amorphous Se-P-As (31 at.% P and 23 at.% As, balance Se) / ML-r²SCAN with HSE06's shift (remark: a learned potential made the glass; this method failed a lab check) / estimated Tauc gap: 1.44 eV
amorphous Ga41Na30Al29 oxynitride with 50% N / ML-r²SCAN with HSE06's shift (remark: a learned potential made the glass; this method failed a lab check) / estimated Tauc gap: 3.02 eV
amorphous Si86W14 oxynitride with 25% N / ML-r²SCAN with HSE06's shift (remark: a learned potential made the glass; this method failed a lab check) / estimated Tauc gap: 4.03 eV
amorphous Zr₂₈.₇Si₈.₄Ta₁.₁O₃₀.₉N₃₀.₉ / ML-r²SCAN with HSE06's shift (remark: a learned potential made the glass; this method failed a lab check) / estimated Tauc gap: 3.23 eV
amorphous Si53Cr25Al22 oxide / ML-r²SCAN with HSE06's shift (remark: a learned potential made the glass; this method failed a lab check) / estimated Tauc gap: 4.27 eV
amorphous hafnium barium aluminum oxide (Hf₀.₄₉Ba₀.₃₂Al₀.₁₉O₁.₅₈₅) / ML-r²SCAN with HSE06's shift (remark: a learned potential made the glass; this method failed a lab check) / estimated Tauc gap: 5.46 eV
amorphous silicon bismuth oxide (Si₀.₇₅Bi₀.₂₅O₁.₈₇₅) / ML-r²SCAN with HSE06's shift (remark: a learned potential made the glass; this method failed a lab check) / estimated Tauc gap: 4.70 eV
amorphous Ge-As-S (4 at.% As and 4 at.% S, balance Ge) / ML-r²SCAN with HSE06's shift (remark: a learned potential made the glass; this method failed a lab check) / estimated Tauc gap: 0.43 eV
amorphous zirconium tantalum zinc oxide (Zr₀.₅₅Ta₀.₃₄Zn₀.₁₁O₂.₀₆) / ML-r²SCAN with HSE06's shift (remark: a learned potential made the glass; this method failed a lab check) / estimated Tauc gap: 4.86 eV
amorphous Al42Ti22Ta18Si18 oxide / ML-r²SCAN with HSE06's shift (remark: a learned potential made the glass; this method failed a lab check) / estimated Tauc gap: 4.44 eV
amorphous Hf₂₈.₆Ba₁₄.₁O₂₉.₂N₂₈.₁ / ML-r²SCAN with HSE06's shift (remark: a learned potential made the glass; this method failed a lab check) / estimated Tauc gap: 3.11 eV
amorphous Te-As-S-Ga (25 at.% As, 14 at.% S and 7 at.% Ga, balance Te) / ML-r²SCAN with HSE06's shift (remark: a learned potential made the glass; this method failed a lab check) / estimated Tauc gap: 0.74 eV
amorphous Ta69Y31 oxide / ML-r²SCAN with HSE06's shift (remark: a learned potential made the glass; this method failed a lab check) / estimated Tauc gap: 4.83 eV
amorphous Hf₂₃.₅B₁₄.₄O₄₉.₁N₁₃ / ML-r²SCAN with HSE06's shift (remark: a learned potential made the glass; this method failed a lab check) / estimated Tauc gap: 4.29 eV
amorphous Al69Zr22Nb9 oxide / ML-r²SCAN with HSE06's shift (remark: a learned potential made the glass; this method failed a lab check) / estimated Tauc gap: 4.60 eV
amorphous silicon aluminum calcium oxide (Si₀.₆₇Al₀.₂₉Ca₀.₀₄O₁.₈₁₅) / ML-r²SCAN with HSE06's shift (remark: a learned potential made the glass; this method failed a lab check) / estimated Tauc gap: 6.74 eV